Estimates, from a fitted model

For each compound: ML-estimated energy gap [electron volts]; ML-estimated thermal conductivity λ [W m⁻¹ K⁻¹]; ML-estimated volume per atom [Å³]; ML-estimated formation energy [eV/atom]
AlLiP₂O₇ (P2₁/c) 8.4 3.59 10.57 -2.82
Ag2CdSiO4 2.4 1.37 13.70 -1.54
Y2Mo0.3W0.7O6 3.4 2.97 12.58 -3.22
Gd0.76Sc1.24Se3 1.2 1.24 24.0 -1.97
Hg₀.₈₄Zn₀.₁₆Se 0.45 0.78 27.4 -0.30
EuCrS₃ 0.9 1.97 18.99 -1.53
Li₂FeO₃ 0.8 4.08 8.49 -1.89
SrNa₂GeSe₄ 2.7 1.10 26.2 -1.25
Sr₂ZnC₂Cu₁.₉Ag₀.₁S₂ 2.0 2.00 18.20 -0.72
CsSc0.31W1.69O6 3.5 1.43 15.70 -2.43
K2MgSn3Se8 1.9 0.74 30.3 -0.82
CdYGaS4 3.0 1.90 23.3 -1.39
CuIn0.3Al0.7Se2 (I-42d) 1.9 2.10 22.4 -0.69
Ba₂Sb₂S₃O₂ (P2₁/c) 2.4 1.14 24.6 -1.73
LiIO₂F₂ (Pca2₁) 4.7 0.89 13.66 -1.53
Sr3Tb2YbSbO10 3.6 2.49 14.49 -3.30